Estimates, from a fitted model

# ML-estimated average atomic volume [Å³]; ML-estimated thermal conductivity k [W/(m K)]; ML-estimated bulk modulus K [GPa]
BiMg2SbO6 | 12.23 2.4 120
Fe3P0.2S0.8 | 12.43 2.3 140
Hf0.1Ho0.9Si2Pd2 | 16.61 28 150
Ca0.2Eu0.8 | 46.8 3.1 12
PrNbH5CO7 | 10.81 1.3 49
GeY2S4 | 23.3 1.5 61
Ag2Tb6Br2O | 24.0 2.2 67
Sr2K2AlP3O12 | 13.62 1.4 62